Neural-network predictions for known or invented materials (not calculations)

ML-r2SCAN run on ZrNiP2 (space group Pmc21) finished: elastic constant (C66) = 86 GPa
ML-r²SCAN+rVV10 run on silicon tetrahydride (space group P21/c) finished: elastic constant (C66) = 5 GPa